| compound | functional | remark | unrelaxed work of separation [J m-2] |
|---|---|---|---|
| Si3Mo on amorphous ZrO2 | ML-r²SCAN | a learned potential made the glass | 1.73 |
| Tl3Hf/a-HfO2 interface, interfacial oxygen 4.5 nm⁻² | ML-r²SCAN | a learned potential made the glass | 3.06 |
| iron/a-ZrO2 interface | ML-r²SCAN | a learned potential made the glass | 2.35 |
| crystalline HfZrC2/a-Al2O3 interface | ML-r²SCAN | a learned potential made the glass | 1.50 |
| crystalline Tl3YC4/a-Al2O3 interface | ML-r²SCAN | a learned potential made the glass | 1.01 |
| Hf3Ru/a-Al2O3 interface, interfacial oxygen 4.5 nm⁻² | ML-r²SCAN | a learned potential made the glass | 3.16 |
| PdCa/a-SiO2 interface | ML-r²SCAN | a learned potential made the glass | 1.91 |
| CuIr/a-HfO2 interface | ML-r²SCAN | a learned potential made the glass | 1.71 |
| Sb3Pd/a-Al2O3 interface | ML-r²SCAN | a learned potential made the glass | 0.19 |
| BiZr/a-ZrO2 interface | ML-r²SCAN | a learned potential made the glass | 1.68 |
| crystalline Ag3Pd/a-Al2O3 interface | ML-r²SCAN | a learned potential made the glass | 0.63 |
| Be3Cd on amorphous ZrO2 | ML-r²SCAN | a learned potential made the glass | 2.72 |
| crystalline Zr3NbC4/a-HfO2 interface, interfacial oxygen 2 nm⁻² | ML-r²SCAN | a learned potential made the glass | 3.39 |
| crystalline ZrAlN2/a-HfO2 interface | ML-r²SCAN | a learned potential made the glass | 2.99 |
| crystalline HfW/a-Al2O3 interface | ML-r²SCAN | a learned potential made the glass | 3.88 |
| AlTa/a-HfSiO4 interface | ML-r²SCAN | a learned potential made the glass | 1.26 |
| Ta3Tc on amorphous Al2O3 | ML-r²SCAN | a learned potential made the glass | 2.93 |
| crystalline AlBaN2/a-ZrO2 interface | ML-r²SCAN | a learned potential made the glass | 2.71 |
| TaCo on amorphous ZrO2 | ML-r²SCAN | a learned potential made the glass | 3.38 |
| Tc3Cr/a-ZrO2 interface | ML-r²SCAN | a learned potential made the glass | 2.82 |
| crystalline Ta3Ru on amorphous HfO2 with 2 O/nm² between them | ML-r²SCAN | a learned potential made the glass | 3.35 |
| Zr3Sc/a-ZrO2 interface | ML-r²SCAN | a learned potential made the glass | 4.40 |
| BaTc/a-HfSiO4 interface | ML-r²SCAN | a learned potential made the glass | 2.16 |
| largely disordered calcium/a-Al2O3 interface, interfacial oxygen 2 nm⁻² | ML-r²SCAN | a learned potential made the glass | 3.14 |